Predictions of a model fitted to DFT for possibly hypothetical materials:

Calculations on Bi<sub>4</sub>Al<sub>2</sub>O<sub>9</sub> [Aem2] with ML-r2SCAN+rVV10 (remark: without LO-TO splitting) yield a highest Γ-point phonon frequency of 820 cm^-1.
With ML-r2SCAN+rVV10, we obtain for amorphous Se<sub>0.52</sub>Te<sub>0.48</sub> (remark: a learned potential made the glass) an E of 16.3 GPa.
Calculations on amorphous Zr<sub>0.36</sub>Ag<sub>0.32</sub>Se<sub>0.32</sub> with ML-r2SCAN+rVV10 (remark: a learned potential made the glass) yield a formation energy relative to the pure elements of -0.55 eV/atom.
With ML-r2SCAN and r2SCAN+rVV10, we obtain for CuAuGa<sub>2</sub>Se<sub>4</sub> [I-4] a high-frequency dielectric constant of 10.8.
With ML-r2SCAN+U, we obtain for KCoBiAs<sub>2</sub>P<sub>2</sub>O<sub>12</sub> [P-1] (T/K = 300) an isotopically pure lattice thermal conductivity of 1.28 W/m·K.
Calculations on AgGaTe<sub>2</sub> (110) [I-42d] covered by AlInAs<sub>2</sub> (001) [P-4m2] [zincblende (100)], coincidence cell 2 with ML-r2SCAN+rVV10 with HSE06 band edges yield a valence band offset ΔE<sub>v</sub> (positive if lower in AgGaTe<sub>2</sub>) of -0.08 eV.
With ML-r2SCAN meta-GGA, we obtain for Ni<sub>2</sub>RhIr [P4/mmm] a bulk modulus of 259 GPa.
Calculations on HfO<sub>3</sub> in bilayer form with ML-r2SCAN+rVV10 (remark: this method failed a lab check) yield a work of separation W<sub>sep</sub> of 0.450 J m⁻².
With ML-r2SCAN+rVV10, we obtain for FeGe<sub>9</sub>H<sub>12</sub>C<sub>3</sub> [P-1] an electron band mass of 1.43 mₑ.
With ML-r2SCAN+rVV10, we obtain for Al (001) in contact with NiSi<sub>2</sub> (111) (remark: this method failed a lab check) a W<sub>sep</sub> of 2.00 J m⁻².
Calculations on Ni on Ga's site in NiGa7(BF4)8 [P1] (in the growth that favours it most) with ML-r2SCAN with HSE06 band edges (remark: further charges may be stable) yield a defect formation energy E^f for a mid-gap Fermi level of 1.09 eV.
Calculations on Li11ZrSb5 [Cm] with ML-r2SCAN meta-GGA (remark: without LO-TO splitting) yield a highest Γ-point phonon frequency of 417 cm^-1.
With ML-r2SCAN meta-GGA, we obtain for LiMgPdSn-type TiFeCoAl (remark: without LO-TO splitting) a highest Γ-point phonon frequency of 362 cm^-1.
Calculations on TlIn8Pb2 [I4/mmm] with ML-r2SCAN meta-GGA yield a bulk modulus of 38.5 GPa.
Calculations on the (102) surface of ZrTiS [P4/nmm] with ML-r2SCAN+rVV10 yield a vacuum work function of 3.70 eV.
With ML-r2SCAN+rVV10, we obtain for amorphous In53Al28Sn12Ga7 oxide (remark: a learned potential made the glass) a formation energy relative to the pure elements of -2.18 eV/atom.
With ML-r2SCAN meta-GGA, we obtain for ScNi<sub>4</sub>Ge<sub>2</sub> [P4<sub>2</sub>/mnm] (remark: without LO-TO splitting) a highest Γ-point phonon frequency of 303 cm^-1.
Calculations on RbPrSe<sub>2</sub> (0001) [R-3m] covered by NiF<sub>2</sub> (101) [P4<sub>2</sub>/mnm] with ML-r2SCAN+rVV10 with HSE06 band edges (remark: 4f levels left out) yield a valence band offset ΔE<sub>v</sub> (positive if lower in RbPrSe<sub>2</sub>) of -4.46 eV.
With ML-r2SCAN meta-GGA, we obtain for Ba<sub>2</sub>Ca<sub>3</sub>Ni<sub>4</sub>Ag<sub>4</sub>As<sub>10</sub> [Pmc2<sub>1</sub>] a bulk modulus of 69 GPa.
With ML-r2SCAN with hybrid band edges, we obtain for amorphous Si0.8Dy0.2O1.9 on monolayer MoSe2 (remark: a learned potential made the glass; this method failed a lab check; 4f levels left out) an electron barrier height of 2.37 eV.
Calculations on Zn0.375Cd0.625Se/In0.0625Ga0.9375Sb on InAs0.375P0.625(001) with ML-HSE06 + spin-orbit coupling (remark: this method failed a lab check) yield a conduction band offset ΔE<sub>c</sub> (positive if lower in Zn<sub>0.375</sub>Cd<sub>0.625</sub>Se) of 0.59 eV.
With ML-r2SCAN+rVV10 with HSE06 band edges, we obtain for Si (100) [Fd-3m] covered by CuGaTe<sub>2</sub> (110) [I-42d] a valence band offset ΔE<sub>v</sub> (positive if lower in Si) of 0.06 eV.
With ML-r2SCAN meta-GGA, we obtain for a neutral missing O atom (VO) in Ac<sub>2</sub>CuO<sub>4</sub> [I4/mmm] (O-rich chemical potentials) a defect formation enthalpy ΔH<sub>f</sub> of 2.72 eV.
Calculations on Bi solute in Ni at 400 K with ML-r2SCAN meta-GGA yield a Gibbs energy of GB segregation of -1.16 eV.
Calculations on FeRe<sub>2</sub>N [P-3m1] with ML-r2SCAN meta-GGA yield an enthalpy of formation of 0.02 eV/atom.
Calculations on Bi(0001) on YF3(001) (β-YF3 structure) with ML-r2SCAN+rVV10 (remark: this method failed a lab check) yield a W<sub>sep</sub> of 0.30 J m⁻².
With ML-HSE06 + spin-orbit coupling, we obtain for a MgSe/ZnS<sub>0.1875</sub>Te<sub>0.8125</sub> heterostructure on a (001) ZnTe substrate (remark: this method failed a lab check) a valence band offset ΔE<sub>v</sub> (positive if lower in ZnS<sub>0.1875</sub>Te<sub>0.8125</sub>) of -1.60 eV.
With ML-r2SCAN meta-GGA, we obtain for SrAgB<sub>9</sub>O<sub>15</sub> [R3c] (T/K = 300) an isotopically pure lattice thermal conductivity of 1.24 W/m·K.
Calculations on amorphous Zr78Y17Al5 with ML-r2SCAN meta-GGA (remark: a learned potential made the glass; the modulus is about 15% above a fully relaxed glass's) yield an E of 60 GPa.
Calculations on Ba<sub>6</sub>PtAu<sub>2</sub>In [R3] with ML-r2SCAN meta-GGA yield a bulk modulus of 20.8 GPa.
With ML-HSE06 + spin-orbit coupling, we obtain for an In<sub>0.4375</sub>Ga<sub>0.5625</sub>Sb/In<sub>0.75</sub>Al<sub>0.25</sub>Sb heterostructure on a (001) In<sub>0.5625</sub>Al<sub>0.4375</sub>Sb substrate (remark: this method failed a lab check) a valence band offset ΔE<sub>v</sub> (positive if lower in In<sub>0.75</sub>Al<sub>0.25</sub>Sb) of 0.12 eV.
With ML-r2SCAN meta-GGA, we obtain for CrW on an a-SiO<sub>2</sub> substrate (remark: a learned potential made the glass) a rigid work of separation of 1.91 J m⁻².